# Learned estimates of DFT results for real and hypothetical materials (not calculations)

According to ML-r2SCAN+rVV10, a (312)-oriented surface of monoclinic Ge22LiMoSe32Sn8 (Cm) has a γ_surf of 0.36 J m-2.
At the ML-hybrid DFT (HSE06) level, orthorhombic BaCsO3RbSr (Cmcm) shows an estimated energy gap of 2.85 eV.
At the ML-r2SCAN+U level, Zn2MoO4 (P4/nbm) shows a shear elastic modulus of 50 GPa.
According to ML-DFT (r2SCAN), orthorhombic Cl4NNa3O3Zn (Pnma) has an electron band mass of 14.1 m_0.